Surrogate-model predictions

Q: What does estimated r²SCAN+rVV10 give for α-Pa(110) on tetragonal AlInAs2(112) [zincblende (110)] (remark: this method failed a lab check: work of separation)?
A: The ideal work of separation (W_sep) is 2.15 J/m^2.

Task: estimate the estimated r²SCAN+rVV10 result for C49 ZrSi2(010) on TaN(10-11) [P-62m].
Answer: ideal work of separation (W_sep) 3.54 J/m^2